Calculated results with some random noise added

When Be substituting for B directly beside the B monovacancy in cubic BN is calculated with approximate HSE06 (remark: Be_B–v_B(-3) may not be converged; Be_B–v_B can rearrange into a lower defect), the ε(-2/-3) referenced to the valence band edge is 3.15 eV.
When a Fe atom occupying a Ti site in tetragonal SrTiO3 is calculated with approximate HSE06 (remark: sensitive to the host's soft mode; the perfect host can distort, which the reference lacks), the transition level above valence band (+1/-1) is 1.41 eV.
When In on Ga's site next to a vacancy of Ga in beta-Ga2O3 is calculated with approximate HSE06 (remark: In_Ga–v_Ga(-3) may not be converged; In_Ga–v_Ga can rearrange into a lower defect), the location of ε(-2/-3) above the valence band edge is 2.77 eV.
We ran approximate HSE06 on the nearest-neighbour configuration of Sr substituting for Hf and a single Ti atom replacing Hf in monoclinic HfO2 and found that its -2/-3 level, VBM-referenced is 3.97 eV.
When the N-on-O substitution paired with Zn substituting for In at nearest-neighbour distance in bixbyite In2O3 is calculated with approximate HSE06, the (+4/+3) level measured from the valence band maximum is 0.74 eV.
When Sn substituting for Si beside Se replacing a Si atom in Si-I is calculated with approximate HSE06, the location of ε(+1/0) above the valence band edge is 1.32 eV.
When Mg on Ti's site next to Y on Ti's site in anatase TiO2 in I41/amd is calculated with approximate HSE06 (remark: the host may rearrange around Mg_Ti–Y_Ti(+1); a lower state of Mg_Ti–Y_Ti(+1) may be missing; the host may rearrange around Mg_Ti–Y_Ti(0)), the +1/0 ionization level above the VBM is 1.17 eV.
When a vacancy on the In site in CuAu-I ordered InGaAs2 in P-4m2 (an ordered alloy) is calculated with approximate HSE06 (remark: v_In can rearrange into a lower defect; at or just beyond a band edge in HSE06), the -2/-3 ionization level above the VBM is 0.73 eV.
We ran approximate HSE06 on H at an interstitial site immediately neighbouring the Mg_Cu substitutional defect in cuprite Cu2O (remark: the host may rearrange around Mg_Cu–H_i(+1); the host may rearrange around Mg_Cu–H_i(0)) and found that its +1/0 ionization level above the VBM is -0.02 eV.
When Sc on Al's site next to interstitial H in w-AlN is calculated with approximate HSE06, the ε(+1/-1) above the valence band maximum is 3.46 eV.
When Zn on Al's site next to a vacancy of Al in α-Al2O3 is calculated with approximate HSE06 (remark: Zn_Al–v_Al(+1) can rearrange into a lower defect; Zn_Al–v_Al(0) can rearrange into a lower defect; Zn_Al–v_Al can rearrange into a lower defect), the transition level for +1/0 relative to the VBM is 1.02 eV.
When Al on Zr's site next to C on O's site in HfZrO4 in Pc (an ordered alloy) is calculated with approximate HSE06, the transition level above valence band (0/-3) is 3.44 eV.